Estimates, from a fitted model

ML-estimated coefficient of thermal conductivity [W/(cm K)]
Li2ZrMoO6 | 0.0314
Cs2Fe2B2O7 | 0.0298
Cd0.01Pb0.99O | 0.0252
YPS | 0.0351
CaBi2Pt2 | 0.159
Ba4LuAl3O10 | 0.0153
Zr2MoSb12 | 0.0459
ZrSe0.9S2.1 (space group P21/m) | 0.0444